## C17H16N2O in P1, at 300 K
ML-r2SCAN+rVV10 results
isotope-pure lattice thermal conductivity (LTC): 1.68 W m⁻¹ K⁻¹

## K2Mg2Si2O7 in P-3m1, trigonal, 300 K
ML-r2SCAN meta-GGA results
isotope-pure lattice thermal conductivity (LTC): 7.6 W m⁻¹ K⁻¹